Learned estimates of DFT results for real and hypothetical materials (not simulated directly).

ML-r2SCAN run on melt-quenched amorphous Co₆₃Zr₁₄Al₁₄B₉ (remark: a learned potential made the glass) finished: density = 7.3 g/cm³
ML-r²SCAN+rVV10 run on glassy Al₂O₃-SiO₂-Y₂O₃ (27.6 mol% SiO₂ and 10.3 mol% Y₂O₃, balance Al₂O₃) (remark: a learned potential made the glass) finished: density = 3.3 g/cm³
ML-r²SCAN+rVV10 run on amorphous Si86Ti14 oxide (remark: a learned potential made the glass) finished: density = 2.3 g/cm³
ML-r²SCAN+rVV10 run on glassy SiO₂-CaO (36 mol% CaO, balance SiO₂) (remark: a learned potential made the glass) finished: density = 2.7 g/cm³
ML-r²SCAN+rVV10 run on glassy Se₇₈Ag₁₂Pb₁₀ (remark: a learned potential made the glass) finished: density = 5.5 g/cm³
ML-r²SCAN+rVV10 run on glassy Sc₂O₃-doped MgO (17 mol% Sc₂O₃) (remark: a learned potential made the glass) finished: density = 3.2 g/cm³
ML-r2SCAN run on glassy B₄₆Zr₄₂Fe₁₂ (remark: a learned potential made the glass) finished: density = 6.2 g/cm³
ML-r²SCAN+rVV10 run on glassy Hf₀.₈₄Al₀.₁₃La₀.₀₃O₁.₃N₀.₄₁ (remark: a learned potential made the glass) finished: density = 9.0 g/cm³